A fitted model's guesses for materials that may not exist (not first-principles results):

With ML-r²SCAN+rVV10, we obtain for amorphous Si76Ca13B11 oxynitride with 20% N (remark: a learned potential made the glass) an elastic modulus of 83 GPa.
With ML-r²SCAN+rVV10, we obtain for a-SiO₂–Al₂O₃–La₂O₃ (87 mol% SiO₂, 7.9 mol% Al₂O₃, 5.1 mol% La₂O₃) (remark: a learned potential made the glass) an elastic modulus of 69 GPa.
Calculations on a-Ta₂O₅–SiO₂–Al₂O₃ (54.9 mol% Ta₂O₅, 36.1 mol% SiO₂, 9 mol% Al₂O₃) with ML-r²SCAN+rVV10 (remark: a learned potential made the glass) yield an elastic modulus of 82 GPa.
With ML-r²SCAN+rVV10, we obtain for amorphous In38Zn32Ga30 oxide (remark: a learned potential made the glass) an elastic modulus of 103 GPa.
Calculations on a-Ga₂O₃–SiO₂–SnO₂ (27.4 mol% Ga₂O₃, 40.8 mol% SiO₂, 31.8 mol% SnO₂) with ML-r²SCAN+rVV10 (remark: a learned potential made the glass) yield an elastic modulus of 93 GPa.
With ML-r²SCAN+rVV10, we obtain for amorphous Hf56La36Ca8 oxynitride with 50% N (remark: a learned potential made the glass) an elastic modulus of 106 GPa.
Calculations on a-SiO₂–ZrO₂–SnO₂ (60 mol% SiO₂, 30 mol% ZrO₂, 10 mol% SnO₂) with ML-r²SCAN+rVV10 (remark: a learned potential made the glass) yield an elastic modulus of 76 GPa.
With ML-r²SCAN+rVV10, we obtain for a-TiO₂–Ta₂O₅–Lu₂O₃ (90.1 mol% TiO₂, 6.6 mol% Ta₂O₅, 3.3 mol% Lu₂O₃) (remark: a learned potential made the glass) an elastic modulus of 119 GPa.
With ML-r²SCAN+rVV10, we obtain for a-H₁₇N₆Si₇₇ (2.412 g/cc) (remark: a learned potential made the glass) an elastic modulus of 113 GPa.
Calculations on a-Al₀.₆₆Ti₀.₃₄O₀.₃₄N₀.₈₈ with ML-r²SCAN+rVV10 (remark: a learned potential made the glass) yield an elastic modulus of 189 GPa.
With ML-r²SCAN+rVV10, we obtain for amorphous B68Si18N9H5 at 2.046 g/cm³ (remark: a learned potential made the glass) an elastic modulus of 164 GPa.
With ML-r²SCAN+rVV10, we obtain for a-Sb₄₂S₅₈ (at.%) (remark: a learned potential made the glass) an elastic modulus of 19 GPa.
With ML-r²SCAN+rVV10, we obtain for a-HfO₂–Al₂O₃–MgO (52.7 mol% HfO₂, 19.8 mol% Al₂O₃, 27.5 mol% MgO) (remark: a learned potential made the glass) an elastic modulus of 147 GPa.
Calculations on amorphous Fe78P14Cr8 with ML-r2SCAN meta-GGA (remark: a learned potential made the glass; the modulus is about 15% above a fully relaxed glass's) yield an elastic modulus of 143 GPa.
With ML-r²SCAN+rVV10, we obtain for a-Sb₆₀Bi₄₀ (remark: a learned potential made the glass) an elastic modulus of 31 GPa.
Calculations on a-ZnO–TeO₂–ZrO₂–Y₂O₃ (35.2 mol% ZnO, 31.9 mol% TeO₂, 23.1 mol% ZrO₂, 9.9 mol% Y₂O₃) with ML-r²SCAN+rVV10 (remark: a learned potential made the glass) yield an elastic modulus of 79 GPa.
With ML-r²SCAN+rVV10, we obtain for amorphous Ta64Ti19Sr17 oxide (remark: a learned potential made the glass) an elastic modulus of 87 GPa.
With ML-r2SCAN meta-GGA, we obtain for Ir₆₆Cr₈Al₇P₁₉ amorphous alloy (at.%) (remark: a learned potential made the glass; the modulus is about 15% above a fully relaxed glass's) an elastic modulus of 162 GPa.
With ML-r2SCAN meta-GGA, we obtain for amorphous Mo31Ni53Nb16 (remark: a learned potential made the glass; the modulus is about 15% above a fully relaxed glass's) an elastic modulus of 152 GPa.
With ML-r²SCAN+rVV10, we obtain for a-W₁₆Si₈₄ (at.%, 2.592 g/cc) (remark: a learned potential made the glass) an elastic modulus of 149 GPa.
Calculations on amorphous Nb61Si27Al12 oxynitride with 15% N with ML-r²SCAN+rVV10 (remark: a learned potential made the glass) yield an elastic modulus of 89 GPa.
With ML-r²SCAN+rVV10, we obtain for a-C₁₁H₄₈N₁₅Si₂₆ (1.831 g/cc) (remark: a learned potential made the glass) an elastic modulus of 57 GPa.
With ML-r²SCAN+rVV10, we obtain for a-WO₃–TeO₂–GeO₂ (40 mol% WO₃, 39 mol% TeO₂, 21 mol% GeO₂) (remark: a learned potential made the glass) an elastic modulus of 46 GPa.
With ML-r²SCAN+rVV10, we obtain for a-Ge₃₂Te₆Se₆₂ (at.%) (remark: a learned potential made the glass) an elastic modulus of 16 GPa.